Cs2PaOBr5 (I4mm) was studied in ML-r2SCAN+rVV10, where its valence-band hole effective mass equals 2.46 mₑ.
tetragonal BaS3(101) deposited on trigonal GeO2(10-10) was studied in ML-r2SCAN+rVV10 (remark: this method failed a lab check), where its work of separation W_sep equals 1.16 J m-2.
the fcc Ag(100)/cubic Cu3NbS4(110) contact was studied in ML-r2SCAN+rVV10 with HSE06 band edges (remark: this method failed a lab check), where its n-type barrier height equals 1.08 eV.
β-Mo2N(001) deposited on tetragonal ZnGa2Te4(001), fit 2 was studied in ML-r2SCAN+rVV10 (remark: this method failed a lab check), where its work of separation W_sep equals 1.82 J m-2.
amorphous Fe67La13P20 was studied in ML-r2SCAN (remark: a learned potential made the glass; the modulus is about 15% above a fully relaxed glass's), where its modulus of elasticity in tension equals 99 GPa.
The La–Co antisite pair in La3Co7Al2 (R-3m) (charge: 0) was studied in ML-r2SCAN, where its formation energy of a close antisite pair equals 2.36 eV.
Within ML-r2SCAN with HSE06 band edges, V2C on β-Ga2O3(100) (remark: this method failed a lab check) is found to have an n-type barrier height of 0.21 eV.
Ca3InCu4Si3Pd14 (R3m) was studied in ML-r2SCAN, where its incompressibility equals 130 GPa.
CsLuSc2GeSe6 (P-1) was studied in ML-r2SCAN+rVV10, where its shear modulus G equals 18.5 GPa.
Within ML-r2SCAN, Sc2NFeOs4B2 (P4/mbm) is found to have a shear modulus G of 147 GPa.
Within ML-r2SCAN+rVV10 with HSE06 band edges, the ZrSiS/monolayer BiOCl junction (remark: this method failed a lab check) is found to have an n-type barrier height of 0.16 eV.
Within ML-r2SCAN+rVV10 with HSE06 band edges, the tetragonal BaTiO3(100)/antifluorite Mg2Si(110) heterojunction is found to have a valence-band offset (BaTiO3 minus Mg2Si) of -3.11 eV.
a-(B2O3)0.408(SiO2)0.592 was studied in ML-r2SCAN (remark: a learned potential made the glass), where its DC dielectric constant equals 3.64.
Within ML-r2SCAN+rVV10, ScZn3Sb3 (P63/mmc) is found to have a heat of formation of -0.31 eV/atom.
GeSeS3 (C2) was studied in ML-r2SCAN+rVV10, where its electron effective mass m* equals 0.84 mₑ.
Hf4Zr28PdPt7C24 (P-4m2) was studied in ML-PBEsol, where its estimated VBM–CBM gap equals 0.00 eV.
Within ML-r2SCAN+U, Ni2InAlO5 (P2) (absolute temperature 300 K) is found to have a monoisotopic lattice thermal conductivity of 14.3 W m⁻¹ K⁻¹.
the Sr3Ir/a-ZrO2 interface was studied in ML-r2SCAN (remark: a learned potential made the glass), where its work of separation W_sep without relaxation equals 2.72 J m-2.
V_As in Ca2Sn2AsP3 (C2) was studied in ML-DD-RSH-CAM (remark: further charges may be stable), where its (+1/0) donor level above the valence band equals 0.86 eV.
Within ML-r2SCAN, CuInZrS3 (Cmcm) is found to have a valence-band hole effective mass of 0.62 mₑ.
The (010) surface plane of Au2BeSiTe4 (Pc) was studied in ML-r2SCAN+rVV10, where its surface energy σ equals 0.29 J m-2.
Within ML-r2SCAN+rVV10, Sc4Sb9As3Se6S18 (C2/m) is found to have a valence-band hole effective mass of 1.16 mₑ.
Within ML-HSE06, the (100) surface of C8H10Sm2N2Zn (C2/c) (from the bulk band edges) (remark: 4f levels left out) is found to have an ionization energy of 5.95 eV.
RaMn2O(AsO4)2 (Imm2) was studied in ML-r2SCAN+U and HSE06, where its ion-clamped dielectric constant equals 3.46.
the Ag(111)/monolayer WSe2 junction was studied in ML-r2SCAN+rVV10 with HSE06 band edges (remark: this method failed a lab check), where its n-type barrier height equals 0.53 eV.
RbAsP2O7 (P-1) was studied in ML-r2SCAN, where its estimated VBM–CBM gap equals 5.38 eV.
The (131) surface plane of MnSc2SO8 (Cmmm) (from the bulk band edges) was studied in ML-HSE06, where its ionization energy equals 7.87 eV.
a-B0.7Mg0.3O1.35/Si3Ge was studied in ML-r2SCAN with hybrid band edges (remark: a learned potential made the glass; this method failed a lab check), where its conduction band offset (B0.7Mg0.3O1.35 relative to Si3Ge) equals 3.14 eV.
Within ML-HSE06+SOC, the ZnO/In0.25Al0.4375Ga0.3125N heterojunction, pseudomorphic on Al0.8125Ga0.1875N(0001) (remark: this method failed a lab check) is found to have a valence-band offset (ZnO minus In0.25Al0.4375Ga0.3125N) of 0.10 eV.
Neutral V_S in MgZn3S4 (Pm) (S-rich regime) was studied in ML-r2SCAN+rVV10, where its formation energy equals 4.13 eV.
Within ML-r2SCAN+U, NaLiCo(CO3)(PO4) (P21/c) is found to have a valence-band hole effective mass of 14.2 mₑ.
RbKTiO3 (C2/c) (absolute temperature 300 K) was studied in ML-r2SCAN, where its monoisotopic lattice thermal conductivity equals 2.35 W m⁻¹ K⁻¹.